# Neural-network predictions (not calculations)

Calculations on Si₀.₆Al₀.₄O₁.₀₁₅N₀.₅₂₃ glass with ML-DFT (r2SCAN) (remark: a learned potential made the glass) yield a formation energy per atom (ΔEf) of -2.27 eV per atom.
With ML-DFT (r2SCAN), we obtain for amorphous Si87Al13 oxide (remark: a learned potential made the glass) a formation energy per atom (ΔEf) of -2.93 eV per atom.